Rough figures, taken from calculations and perturbed at random

1. SnO (space group P4/nmm), interstitial Zr atoms in charge state +2, tetragonal: approximate r2SCAN (remark: In r2SCAN a form with the displaced host atom further from the guest, or the host further rearranged, lies up to 0.6 eV below the lowest compact form; The lowest form's or the saddle's largest moves, in the smaller cell and then in HSE06, add up to over 0.8 Å, so HSE06's value is less sure) migration enthalpy (within the (0 0 1) plane) 2.19 eV